the Pd-Pt-Ga compound Pd₄Pt₃Ga in C2/m was studied in ML-DFT-r2SCAN, where its intraband plasma frequency equals 4.10 eV. Within ML-DFT-r2SCAN, the Au-Mg-In compound Au₆Mg₅In in Cmmm is found to have an intraband plasma frequency of 7.64 eV. the Ti-Pd-In compound Ti₃PdIn₂ in P4/mmm was studied in ML-DFT-r2SCAN, where its intraband plasma frequency equals 3.25 eV. Within ML-DFT-r2SCAN, the Ir-Pd compound IrPd in P2₁3 is found to have an intraband plasma frequency of 4.87 eV.